ZrGe on β-Ga2O3(010)
functional: ML-r2SCAN with HSE06 band edges
remark: this method failed a lab check
n-type Schottky barrier: 0.16 eV

TaRh3 on 4H-SiC(0001)
functional: ML-r2SCAN with HSE06 band edges
remark: this method failed a lab check
n-type Schottky barrier: 1.72 eV

TiP on c-BN(110)
functional: ML-r2SCAN with HSE06 band edges
remark: this method failed a lab check
n-type Schottky barrier: 3.20 eV

NiBi2 on AlGaN2(000-1)
functional: ML-r2SCAN with HSE06 band edges
remark: this method failed a lab check
n-type Schottky barrier: 2.60 eV